{"compound": "AcBr3 (11-20) on Sr4As2O (001)", "method": "ML-r²SCAN+rVV10 with HSE06 band edges", "valence band offset (AcBr3 relative to Sr4As2O) [eV]": -3.57}
{"compound": "Fm-3m Xe(110) on I-42d CuInTe2(110), fit 2", "method": "ML-r²SCAN+rVV10 with HSE06 band edges", "valence band offset (Xe relative to CuInTe2) [eV]": -3.34}
{"compound": "orthorhombic CaSnO3 (100) on La3TaO7 (001)", "method": "ML-r²SCAN+rVV10 with HSE06 band edges", "valence band offset (CaSnO3 relative to La3TaO7) [eV]": -1.19}
{"compound": "KCl (100) on cubic C (110)", "method": "ML-r²SCAN+rVV10 with HSE06 band edges", "valence band offset (KCl relative to C) [eV]": -0.46}
{"compound": "CaSc2O4 (001) on GeSe (001)", "method": "ML-r²SCAN+rVV10 with HSE06 band edges", "valence band offset (CaSc2O4 relative to GeSe) [eV]": -2.64}
{"compound": "Y2O3 (110) on Y3Al5O12 (110)", "method": "ML-r²SCAN+rVV10 with HSE06 band edges", "valence band offset (Y2O3 relative to Y3Al5O12) [eV]": 0.24}
{"compound": "KrF2 (112) on BaSnO3 (110), coincidence cell 4", "method": "ML-r²SCAN+rVV10 with HSE06 band edges", "valence band offset (KrF2 relative to BaSnO3) [eV]": -1.13}
{"compound": "Ba2HfS4 (101) on Bi2S3 (100)", "method": "ML-r²SCAN+rVV10 with HSE06 band edges", "valence band offset (Ba2HfS4 relative to Bi2S3) [eV]": 0.39}
{"compound": "Amm2 BaTiO3(010) on P213 RuGe(110)", "method": "ML-r²SCAN+rVV10 with HSE06 band edges", "valence band offset (BaTiO3 relative to RuGe) [eV]": -3.18}
{"compound": "Pnma LaScO3(100) on Immm K2PtS2(011)", "method": "ML-r²SCAN+rVV10 with HSE06 band edges", "valence band offset (LaScO3 relative to K2PtS2) [eV]": -2.08}
{"compound": "MgAl2O4 (100) on SrBiO3 (010)", "method": "ML-r²SCAN+rVV10 with HSE06 band edges", "valence band offset (MgAl2O4 relative to SrBiO3) [eV]": -2.22}
{"compound": "CaF2 (111) on NiWO4 (120)", "method": "ML-r²SCAN+rVV10 with HSE06 band edges", "valence band offset (CaF2 relative to NiWO4) [eV]": -2.62}
{"compound": "Cu2O (110) on InS (010)", "method": "ML-r²SCAN+rVV10 with HSE06 band edges", "valence band offset (Cu2O relative to InS) [eV]": 0.37}
{"compound": "P42/nmc Zn3P2(100) on P21/m Bi2In4S9(100)", "method": "ML-r²SCAN+rVV10 with HSE06 band edges", "valence band offset (Zn3P2 relative to Bi2In4S9) [eV]": 1.94}
{"compound": "As2Te3 (001) on ScAl3N4 (010) [wurtzite (11-20)]", "method": "ML-r²SCAN+rVV10 with HSE06 band edges", "valence band offset (As2Te3 relative to ScAl3N4) [eV]": 1.75}
{"compound": "Fm-3m Be2C(111) on R-3m TlSbTe2(0001), fit 2", "method": "ML-r²SCAN+rVV10 with HSE06 band edges", "valence band offset (Be2C relative to TlSbTe2) [eV]": -0.10}
{"compound": "MgAl2C2 (0001) on BaMg2Bi2 (10-11)", "method": "ML-r²SCAN+rVV10 with HSE06 band edges", "valence band offset (MgAl2C2 relative to BaMg2Bi2) [eV]": -0.76}
{"compound": "P21/c La2SiO5(100) on P63/mmc MoSe2(0001)", "method": "ML-r²SCAN+rVV10 with HSE06 band edges", "valence band offset (La2SiO5 relative to MoSe2) [eV]": -1.01}
{"compound": "I-42d ZnGeAs2(110) on P63/mmc MoSe2(0001), fit 2", "method": "ML-r²SCAN+rVV10 with HSE06 band edges", "valence band offset (ZnGeAs2 relative to MoSe2) [eV]": 0.20}
{"compound": "P63mc MgTe(11-20) on P-3m1 CaMg2N2(0001)", "method": "ML-r²SCAN+rVV10 with HSE06 band edges", "valence band offset (MgTe relative to CaMg2N2) [eV]": -0.78}
{"compound": "P4/nmm BiOI(001) on Fd-3m La2Zr2O7(110)", "method": "ML-r²SCAN+rVV10 with HSE06 band edges", "valence band offset (BiOI relative to La2Zr2O7) [eV]": -0.37}
{"compound": "CrN (100) on ZrSe3 (001)", "method": "ML-r²SCAN+rVV10 with HSE06 band edges", "valence band offset (CrN relative to ZrSe3) [eV]": -0.11}
{"compound": "CuGaS2 (110) on TiO2 (110) (P4_2/mnm)", "method": "ML-r²SCAN+rVV10 with HSE06 band edges", "valence band offset (CuGaS2 relative to TiO2) [eV]": 2.27}
{"compound": "I-42d CuAlS2(110) on Pmc21 ScAlN2(110) [wurtzite (10-10)]", "method": "ML-r²SCAN+rVV10 with HSE06 band edges", "valence band offset (CuAlS2 relative to ScAlN2) [eV]": 0.97}
{"compound": "Ba3P4 (110) on Ge (111), coincidence cell 2", "method": "ML-r²SCAN+rVV10 with HSE06 band edges", "valence band offset (Ba3P4 relative to Ge) [eV]": -0.62}
{"compound": "ZnSe (110) on KLaTe2 (10-11)", "method": "ML-r²SCAN+rVV10 with HSE06 band edges", "valence band offset (ZnSe relative to KLaTe2) [eV]": -0.68}
{"compound": "CaMg2Sb2 (0001) on Na3P (0001)", "method": "ML-r²SCAN+rVV10 with HSE06 band edges", "valence band offset (CaMg2Sb2 relative to Na3P) [eV]": 0.79}
{"compound": "cubic LaAlO3 (110) on K2HgO2 (001)", "method": "ML-r²SCAN+rVV10 with HSE06 band edges", "valence band offset (LaAlO3 relative to K2HgO2) [eV]": -1.97}
{"compound": "CuScO2 (11-22) on Ba3P2O8 (01-15)", "method": "ML-r²SCAN+rVV10 with HSE06 band edges", "valence band offset (CuScO2 relative to Ba3P2O8) [eV]": 2.80}
{"compound": "orthorhombic SrZrO3 (001) on SrMg2N2 (0001)", "method": "ML-r²SCAN+rVV10 with HSE06 band edges", "valence band offset (SrZrO3 relative to SrMg2N2) [eV]": -2.79}
{"compound": "BaTiSi3O9 (0001) on CaHI (001)", "method": "ML-r²SCAN+rVV10 with HSE06 band edges", "valence band offset (BaTiSi3O9 relative to CaHI) [eV]": -1.46}
{"compound": "R-3m NaScO2(0001) on I-42d CuGaS2(110)", "method": "ML-r²SCAN+rVV10 with HSE06 band edges", "valence band offset (NaScO2 relative to CuGaS2) [eV]": 1.02}